crystal & space group & system & theory & remark & result \\
\hline
V₂O₅ & Cmcm, #63 & chlorine on the oxygen site & ML-DD-RSH-CAM & further charges may be stable & ε(0/+1) − Ev 2.58 eV \\
Rb3Li3In6Pd2O16 & P-421m & - & ML-DFT-r2SCAN & - & effective mass of a hole (m*h) 3.8 m_e \\
ZrMg₄Y₅ & P4/mmm, #123 & (100) surface plane & ML-DFT-r2SCAN & - & r²SCAN adsorption energy of C 0.72 eV \\
Li₄MgPr & R3m, #160 & - & ML-DFT-r2SCAN & - & modulus of rigidity (G) 11.4 GPa \\
PtGe₂O₆ & P2₁/c, #14 & interstitial oxygen & ML-r²SCAN with HSE06 band edges & further charges may be stable & ε(-1/0) − Ev 2.59 eV \\
CeNaSeS & R3m, #160 & - & ML-r²SCAN+rVV10 & - & effective mass of electrons 11.7 m_e \\
PtTe/c-BN (001) & - & - & ML-r²SCAN with HSE06 band edges & this method failed a lab check & n-type barrier height 3.42 eV \\
BeSiAs2 & I-42d & Li on Be's site & ML-DD-RSH-CAM & further charges may be stable & ε(-1/0) − Ev 0.05 eV \\
V4As3 on CdSe(000-1) & - & - & ML-DFT-r2SCAN & - & areal energy density of the interface 0.73 J m⁻² \\
Fm-3m Pt(111) on Pnnm RuAs2(010) & - & - & ML-r²SCAN+rVV10 with HSE06 band edges & this method failed a lab check & n-type barrier height 0.02 eV \\
Rh4Zr3Te4 & P-43m & - & ML-r²SCAN+rVV10 & - & effective mass of electrons 0.93 m_e \\
LiMn3V2I9Br2 & P21/c & - & ML-r²SCAN+U+rVV10 & - & effective mass of electrons 4.3 m_e \\
NbRu (101) contact on FeSi (100) & - & - & ML-r²SCAN+rVV10 with HSE06 band edges & this method failed a lab check & n-type barrier height 0.79 eV \\
BaPdS₂ (010) deposited on Si (100), lattice match 3 & - & - & ML-r²SCAN+rVV10 with HSE06 band edges & - & band offset VBM(film) − VBM(substrate) -0.59 eV \\
PtIr₂Rh & P4mm, #99 & - & ML-DFT-r2SCAN & - & ωp 7.67 eV \\
Cs3SrBiZrTe3 & P-1 & - & ML-DFT-r2SCAN & - & modulus of rigidity (G) 4.48 GPa \\